Machine-learning estimates, not calculations

crystal & case & method & remark & trap level E_t − E_v (0/2+) [eV] \\
\hline
4H-SiC & pair made of Cu in an interstitial position and an As atom occupying a C lattice site & ML-estimated DFT-HSE06 & shallow levels aren't counted & 2.14 \\